Neural-network predictions for known or invented materials (not calculations):

[ML-r2SCAN with HSE06 band edges] TiPt3 on Si(110), with segregated H (remark: this method failed a lab check): electron Schottky barrier = 0.65 eV
[ML-HSE06 + SOC] ZnCdS (50% Zn)/HgZnS (43.75% Hg) interface, (110) orientation, at the in-plane lattice constant of GaSb (remark: this method failed a lab check): CBO (Hg₀.₄₃₇₅Zn₀.₅₆₂₅S relative to Zn₀.₅Cd₀.₅S) = -0.52 eV
[ML-r²SCAN] Ta₂Ru₄InSi in I4₁/amd, tetragonal, (101)-oriented surface: work function = 4.39 eV
[ML-r²SCAN] BaLaPt₂ in Cc, monoclinic (remark: without LO-TO splitting): highest Γ-point phonon frequency = 127 cm-1
[ML-r²SCAN] Ir₃InB in R-3m, rhombohedral, (01-15)-oriented surface: work function = 4.92 eV
[ML-r²SCAN] RbNi(PbN)₂I in P-1, triclinic: effective hole mass = 1.63 mₑ
[ML-r2SCAN+rVV10 with HSE06 band edges] monoclinic LaTaO₄(001) grown on cubic SiGe(110): VBO (LaTaO₄ relative to SiGe) = -4.03 eV
[ML-r²SCAN] BeCr₂W₂O₁₀ in R3, rhombohedral (remark: without LO-TO splitting): highest Γ-point phonon frequency = 919 cm-1
[ML-r²SCAN] Er₃Fe₅Ge₄S₃ in R-3m, rhombohedral (remark: 4f levels left out): estimated bandgap = 0.00 eV
[ML-HSE] Lu₄Sb₃P in P-4m2, tetragonal: formation enthalpy = -1.24 eV per atom
[ML-r²SCAN] CaGe₂O₅ in P-1, triclinic, (11-1)-oriented surface: ionization potential = 6.77 eV
[ML-r2SCAN on a learned potential's paths] AgBiO₂ in Im-3, cubic, V(Ag) migration, ion charge: 1, path: the easiest: diffusion barrier = 0.61 eV
[ML-r2SCAN+rVV10] Sm5ScN6 in C2/m, (001) surface (remark: 4f levels left out): ionization potential = 3.22 eV
[ML-HSE] CeNpO₂Te in I4mm, tetragonal: clamped-ion dielectric permittivity ε(∞) = 6.37
[ML-r²SCAN] Sc₄AsSe₂S in P2/m, monoclinic: bulk modulus K = 91 GPa
[ML-HSE] AgGeNbS₅ in C2/c, monoclinic, (010)-oriented surface, from the bulk band edges: ionization potential = 6.26 eV
[ML-r²SCAN] sodium orthonitrate in Pbca, orthorhombic: directionally averaged lattice thermal conductivity κl at 300 K for a monoisotopic composition (Peierls–Boltzmann equation, r2SCAN) = 1.27 W/(m·K)
[ML-r2SCAN+rVV10] a-SiBN:H (61 at.% Si, 8 at.% B, 26 at.% N and 5 at.% H, 2.137 g/cc) (remark: a learned potential made the glass): energy of formation = -0.26 eV per atom
[ML-r2SCAN with hybrid band edges] 4H-SiC channel with an a-Ta₀.₈Ba₀.₂O₂.₂ dielectric (remark: a learned potential made the glass; this method failed a lab check): CBO (Ta₀.₈Ba₀.₂O₂.₂ relative to 4H-SiC) = 0.36 eV
[ML-r2SCAN with HSE06's shift] a-LaAsSbSe (atomic ratio La:As:Sb:Se = 49:24:3:24) (remark: a learned potential made the glass; this method failed a lab check): estimated Eg (Tauc) = 2.06 eV
[ML-r2SCAN+rVV10] amorphous Hf92La8 oxynitride with 32% N (remark: a learned potential made the glass): ρ = 9.58 g/cm³
[ML-r2SCAN+rVV10] Nb₂Mo₂O₁₁ in C2/m, monoclinic: estimated bandgap = 2.03 eV
[ML-HSE] CsPS₂ in P-1, triclinic, antisite phosphorus on the sulfur sublattice (remark: further charges may be stable): (0/+) charge transition level above the VBM = 1.01 eV
[ML-r2SCAN+U] LaAuO₂ in P6₃/mmc, hexagonal, at 300 K: lattice thermal conductivity without isotope scattering = 8.6 W/(m·K)